Compound, Symmetry, Case, Method, Remark, Result
YPd4P2, P42/mnm, (100) surface, ML-r2SCAN, -, surface energy 1.47 J/m^2
tetragonal SrS2(100) covered by cubic Mg2Sn(110), -, -, ML-r2SCAN+rVV10 with HSE06 band edges, -, barrier height for holes going from Mg2Sn to SrS2 1.40 eV
Ir2Si3S3, R-3, "S vacancy defect (v(S)), in the growth regime where the defect forms most readily", ML-r2SCAN with HSE06 band edges, further charges may be stable, formation energy ΔE_f with the Fermi level at the center of the bandgap 2.85 eV
Sn12.7Ge11.6In6.5Zn5.4O63.8 glass, -, -, ML-r2SCAN+rVV10, a learned potential made the glass, dens. 5.85 g/cm^3
LaPd2SnSb, P4/nmm, (101) surface, ML-r2SCAN, -, E_vac − E_F 3.33 eV
BaSrAu10, C2/m, -, ML-r2SCAN, -, bulk modulus K 93 GPa
amorphous Al0.9Si0.1O1.55 on monolayer WSe2, -, -, ML-r2SCAN with hybrid band edges, a learned potential made the glass; this method failed a lab check, electron barrier height 1.37 eV
K2InPuO6, P21/c, "(100) surface, from the bulk band edges", ML-HSE06, -, VBM depth below vacuum 5.86 eV